# Estimates from a network trained on simulations for real and hypothetical materials (not first-principles results)

According to ML-HSE06 hybrid DFT, amorphous Ge–O–N (35.8 at.% Ge, 49.4 at.% O and 14.8 at.% N) (remark: a learned potential made the glass) has a predicted gap with tail states of 3.50 eV.
At the ML-HSE06 hybrid DFT level, amorphous Sn59La41 oxynitride with 9% N (remark: a learned potential made the glass) shows a predicted gap with tail states of 3.45 eV.
According to ML-r2SCAN meta-GGA, amorphous Si96Y4 oxide (remark: a learned potential made the glass) has a predicted gap with tail states of 5.22 eV.
At the ML-HSE06 hybrid DFT level, amorphous Si54Al36Sc10 oxide (remark: a learned potential made the glass) shows a predicted gap with tail states of 5.66 eV.
At the ML-r2SCAN meta-GGA level, amorphous Ge44Mg42Sr14 oxynitride with 20% N (remark: a learned potential made the glass) shows a predicted gap with tail states of 2.89 eV.
At the ML-HSE06 hybrid DFT level, amorphous GeAsSbSe (atomic ratio Ge:As:Sb:Se = 35:4:14:47) (remark: a learned potential made the glass) shows a predicted band gap E_g excluding band-tail states of 1.68 eV.
At the ML-r²SCAN+D3 level, amorphous GeSbTeS (atomic ratio Ge:Sb:Te:S = 26:19:22:33) (remark: a learned potential made the glass) shows a predicted band gap E_g excluding band-tail states of 1.34 eV.
According to ML-r²SCAN+D3, amorphous GaGeSiSe (atomic ratio Ga:Ge:Si:Se = 6:5:14:75) (remark: a learned potential made the glass) has a predicted band gap E_g excluding band-tail states of 1.74 eV.
According to ML-r2SCAN meta-GGA, amorphous La–Al–Si–O (16.3 at.% La, 11.4 at.% Al, 10.2 at.% Si and 62 at.% O) (remark: a learned potential made the glass) has a predicted gap with tail states of 4.37 eV.
According to ML-HSE06 hybrid DFT, amorphous Si–Mg–Al–O (17.1 at.% Si, 16.3 at.% Mg, 6.4 at.% Al and 60.2 at.% O) (remark: a learned potential made the glass) has a predicted gap with tail states of 5.35 eV.
At the ML-r2SCAN meta-GGA level, amorphous Al–Si–Ta–O (13.4 at.% Al, 13 at.% Si, 7.9 at.% Ta and 65.8 at.% O) (remark: a learned potential made the glass) shows a predicted gap with tail states of 3.79 eV.
At the ML-HSE06 hybrid DFT level, amorphous GeAsS (atomic ratio Ge:As:S = 47:20:33) (remark: a learned potential made the glass) shows a predicted band gap E_g excluding band-tail states of 1.71 eV.
At the ML-r2SCAN meta-GGA level, amorphous Te–Mg–Y–O (21.2 at.% Te, 13.9 at.% Mg, 3.5 at.% Y and 61.5 at.% O) (remark: a learned potential made the glass) shows a predicted gap with tail states of 2.75 eV.
At the ML-r2SCAN meta-GGA level, amorphous Al–Y–Si–O (16.4 at.% Al, 12.2 at.% Y, 9.5 at.% Si and 61.9 at.% O) (remark: a learned potential made the glass) shows a predicted gap with tail states of 4.46 eV.
At the ML-r2SCAN meta-GGA level, amorphous Si–La–Ti–O–N (22.2 at.% Si, 12.8 at.% La, 2.6 at.% Ti, 50 at.% O and 12.5 at.% N) (remark: a learned potential made the glass) shows a predicted gap with tail states of 2.77 eV.
According to ML-HSE06 hybrid DFT, amorphous La–Ti–Si–O (24.7 at.% La, 7.1 at.% Ti, 5.6 at.% Si and 62.5 at.% O) (remark: a learned potential made the glass) has a predicted gap with tail states of 4.89 eV.
According to ML-r2SCAN meta-GGA, amorphous Si–Sr–Ta–O (22.2 at.% Si, 12.2 at.% Sr, 2.6 at.% Ta and 63 at.% O) (remark: a learned potential made the glass) has a predicted gap with tail states of 4.24 eV.
At the ML-HSE06 hybrid DFT level, amorphous Si51La40Al9 oxynitride with 21% N (remark: a learned potential made the glass) shows a predicted gap with tail states of 4.49 eV.
According to ML-r2SCAN meta-GGA, amorphous Si82Ta18 oxide (remark: a learned potential made the glass) has a predicted gap with tail states of 4.38 eV.
At the ML-r2SCAN meta-GGA level, amorphous Si–Al–Ti–O (25.9 at.% Si, 4.4 at.% Al, 3.7 at.% Ti and 65.9 at.% O) (remark: a learned potential made the glass) shows a predicted gap with tail states of 3.40 eV.
According to ML-r2SCAN meta-GGA, amorphous Y–Al–Sr–Si–O (14.9 at.% Y, 12.9 at.% Al, 6.8 at.% Sr, 5.6 at.% Si and 59.8 at.% O) (remark: a learned potential made the glass) has a predicted gap with tail states of 4.21 eV.
According to ML-HSE06 hybrid DFT, amorphous Si–Mg–O–N (26.9 at.% Si, 11 at.% Mg, 57.2 at.% O and 5 at.% N) (remark: a learned potential made the glass) has a predicted gap with tail states of 4.86 eV.
At the ML-HSE06 hybrid DFT level, amorphous GeSbTeSe (atomic ratio Ge:Sb:Te:Se = 16:22:54:8) (remark: a learned potential made the glass) shows a predicted band gap E_g excluding band-tail states of 1.29 eV.
At the ML-r2SCAN meta-GGA level, amorphous Si–Al–Y–O–N (21.3 at.% Si, 13.7 at.% Al, 5.2 at.% Y, 37 at.% O and 22.7 at.% N) (remark: a learned potential made the glass) shows a predicted gap with tail states of 3.46 eV.
According to ML-r²SCAN+D3, amorphous Sb23S9Si12Te56 (remark: a learned potential made the glass) has a predicted band gap E_g excluding band-tail states of 1.24 eV.
At the ML-r²SCAN+D3 level, amorphous As5Se7Si5Sb83 (remark: a learned potential made the glass) shows a predicted band gap E_g excluding band-tail states of 1.05 eV.
At the ML-r2SCAN meta-GGA level, amorphous Al–Si–Ta–Y–O (14.2 at.% Al, 13.8 at.% Si, 4.6 at.% Ta, 2.8 at.% Y and 64.6 at.% O) (remark: a learned potential made the glass) shows a predicted gap with tail states of 4.07 eV.
At the ML-HSE06 hybrid DFT level, amorphous Si13Ge15Sb8S58Se6 (remark: a learned potential made the glass) shows a predicted band gap E_g excluding band-tail states of 2.98 eV.
According to ML-r2SCAN meta-GGA, amorphous Ga73Pd19Ti8 oxide (remark: a learned potential made the glass) has a predicted gap with tail states of 2.80 eV.
According to ML-HSE06 hybrid DFT, amorphous Ti–Mg–La–O (17.1 at.% Ti, 15.5 at.% Mg, 7.1 at.% La and 60.3 at.% O) (remark: a learned potential made the glass) has a predicted gap with tail states of 4.49 eV.
At the ML-HSE06 hybrid DFT level, amorphous GeSbSe (atomic ratio Ge:Sb:Se = 26:16:58) (remark: a learned potential made the glass) shows a predicted band gap E_g excluding band-tail states of 1.98 eV.
At the ML-r2SCAN meta-GGA level, amorphous As67Ti33 oxynitride with 17% N (remark: a learned potential made the glass) shows a predicted gap with tail states of 2.19 eV.